Estimated by a model fitted to DFT

estimated r2SCAN+rVV10 gives hexagonal AlN (101̄0) with a monoclinic MgWO₄ (010) overlayer a work of separation of 2.03 J/m².

estimated r2SCAN+rVV10 gives tetragonal Sn (101) with a tetragonal FePt (100) overlayer a work of separation of 3.36 J/m².

estimated r2SCAN+rVV10 predicts that Cmce Bi2TeO6(010) on P-4m2 Si3Ge(110) [diamond structure (100)] has a work of separation of 3.06 J/m².

estimated r2SCAN+rVV10 predicts that Fm-3m PrH2(110) on Fd-3m MgAl2O4(110) (remark: this method failed a lab check: work of separation) has a work of separation of 1.44 J/m².

estimated r2SCAN+rVV10 predicts that tetragonal Si₃Ge (110) [diamond structure (100)] with a L12 HfIr₃ (100) overlayer (remark: this method failed a lab check: work of separation) has a work of separation of 5.27 J/m².

estimated r2SCAN+rVV10 predicts that Fm-3m Al(100) on I4/mmm Gd2BiO2(101) has a work of separation of 1.02 J/m².

estimated r2SCAN+rVV10 gives P63/mmc RhTe(10-11) on P-3m1 Nd2O3(01-11) (remark: this method failed a lab check: work of separation) a work of separation of 1.2 J/m².

estimated r2SCAN+rVV10 gives Pm-3m HoMg(110) on Pm-3n V3Ge(110) a work of separation of 3.1 J/m².

estimated r2SCAN+rVV10 gives cubic GaSb (110) with a C49 ZrSi₂ (010) overlayer (remark: this method failed a lab check: work of separation) a work of separation of 1.88 J/m².

estimated r2SCAN+rVV10 gives Pnma YScO3(100) on F-43m InSb(110) a work of separation of 0.64 J/m².

estimated r2SCAN+rVV10 predicts that cubic BaF₂ (111) with a hexagonal SrAgP (101̄2) overlayer has a work of separation of 0.71 J/m².

estimated r2SCAN+rVV10 predicts that monoclinic NbSb₂ (001) with a hexagonal Ti₅Si₃ (101̄0) overlayer has a work of separation of 3.37 J/m².

estimated r2SCAN+rVV10 predicts that orthorhombic CaTi₂O₄ (021) with a tetragonal MoSi₂ (001) overlayer has a work of separation of 3.06 J/m².

estimated r2SCAN+rVV10 gives Ta(110) on B-ended MgB2(0001) (aluminium diboride structure) (remark: this method has passed no lab check, and failed one on pairs that react) a work of separation of 7.63 J/m².

estimated r2SCAN+rVV10 gives monoclinic SrBi₂O₄ (100) with a hexagonal Zr (101̄1) overlayer (remark: this method failed a lab check: work of separation) a work of separation of 2.49 J/m².

estimated r2SCAN+rVV10 predicts that hexagonal PtSn (101̄1) with a hexagonal NbAu₂ (101̄0) overlayer has a work of separation of 3.77 J/m².

estimated r2SCAN+rVV10 gives orthorhombic YFeO₃ (110) with a paraelectric BaAl₂O₄ (0001) overlayer a work of separation of 2.28 J/m².

estimated r2SCAN+rVV10 predicts that Hf (0001) on a Si-terminated Mo₃Si (110) substrate (remark: this method has passed no lab check, and failed one on pairs that react) has a work of separation of 4.08 J/m².

estimated r2SCAN+rVV10 predicts that Fe(110) on B-ended VB2(0001) (aluminium diboride structure) (remark: this method has passed no lab check, and failed one on pairs that react) has a work of separation of 5.06 J/m².

estimated r2SCAN+rVV10 gives Amm2 KNbO3(010) on Pnma CaZrO3(100) a work of separation of 2.7 J/m².

estimated r2SCAN+rVV10 gives cubic GaN (110) with an orthorhombic InI (010) overlayer a work of separation of 0.82 J/m².

estimated r2SCAN+rVV10 predicts that zinc-blende ZnTe (100) with an orthorhombic Cr₃C₂ (001) overlayer (remark: this method failed a lab check: work of separation) has a work of separation of 1.86 J/m².

estimated r2SCAN+rVV10 gives Fm-3m Ir(110) on Ibam SiSe2(100) (remark: this method failed a lab check: work of separation) a work of separation of 1.87 J/m².

estimated r2SCAN+rVV10 predicts that Rh (001) on a B-terminated Ta₂B (001) substrate (remark: this method has passed no lab check, and failed one on pairs that react) has a work of separation of 5.63 J/m².